Machine-learning estimates, not calculations

Within ML-predicted HSE06, the Be-Zr pair (Be_i–Zr_Ga) in gallium phosphide (GaP) (remark: shallow levels aren't counted) is found to have a transition level above valence band (0/-1) of 2.09 eV.
F on O's site next to interstitial H in Cu2O (space group Pn-3m) was studied in estimated HSE06 (remark: shallow levels aren't counted), where its transition level above valence band (0/-1) equals 1.62 eV.
The N-O pair (N_i–O_Zr) in monoclinic O2Zr was studied in ML-predicted HSE06 (remark: shallow levels aren't counted), where its transition level above valence band (-3/-4) equals 4.21 eV.
Within ML-predicted HSE06, the W-Mg pair (W_Zr–Mg_Hf) in ordered Hf0.5Zr0.5O2 (space group Pc, no. 7) (ordered alloy structure) (remark: shallow levels aren't counted) is found to have a transition level above valence band (+3/+2) of 0.48 eV.
The Li-Cr pair (Li_i–Cr_i) in Si was studied in ML-estimated HSE06 (remark: shallow levels aren't counted), where its transition level above valence band (+2/+1) equals 0.63 eV.
Within ML-HSE06, the Ta-Sb pair (Ta_Ca–Sb_Ca) in calcium fluoride (CaF2) (space group Fm-3m, no. 225) (remark: shallow levels aren't counted) is found to have a transition level above valence band (+3/+2) of 4.62 eV.
The Ti-Si pair (Ti_Mo–Si_S) in 2H-MoS2 was studied in ML-predicted HSE06 (remark: shallow levels aren't counted), where its transition level above valence band (-1/-2) equals 0.96 eV.
The Cu-Te pair (Cu_i–Te_As) in gallium arsenide (GaAs) was studied in ML-HSE06 (remark: shallow levels aren't counted), where its transition level above valence band (+2/0) equals 0.95 eV.
In on Ge's site next to Zn on Ge's site in diamond-cubic Ge (space group Fd-3m) was studied in estimated HSE06 (remark: shallow levels aren't counted), where its transition level above valence band (-2/-3) equals 0.61 eV.
The Sr-C pair (Sr_Si–C_N) in β-N4Si3 was studied in ML-HSE06 (remark: shallow levels aren't counted), where its transition level above valence band (0/-1) equals 1.76 eV.
Within surrogate HSE06, the Zn-Al pair (Zn_C–Al_Si) in 4H-CSi (remark: shallow levels aren't counted) is found to have a transition level above valence band (+1/0) of 0.7 eV.
Within ML-estimated HSE06, the P-Lu pair (P_Hf–Lu_Hf) in m-HfO2 (remark: shallow levels aren't counted) is found to have a transition level above valence band (+1/0) of 0.56 eV.
Within ML-HSE06, the Co-Fe pair (Co_i–Fe_Ga) in gallium nitride (GaN) (remark: shallow levels aren't counted) is found to have a transition level above valence band (+1/0) of 2.16 eV.
The Si-P pair (Si_B–P_B) in h-BN (space group P6_3/mmc, no. 194) was studied in surrogate HSE06 (remark: shallow levels aren't counted), where its transition level above valence band (+2/+1) equals 1.78 eV.
Within ML-HSE06, the vacancy-C pair (Vac_Ge–C_O) in rutile GeO2 (space group P4_2/mnm, no. 136) (remark: shallow levels aren't counted) is found to have a transition level above valence band (+5/+4) of 0.24 eV.
The Ge-Be pair (Ge_W–Be_W) in tungstenite (S2W) (space group P6_3/mmc, no. 194) was studied in estimated HSE06 (remark: shallow levels aren't counted), where its transition level above valence band (-2/-3) equals 1.33 eV.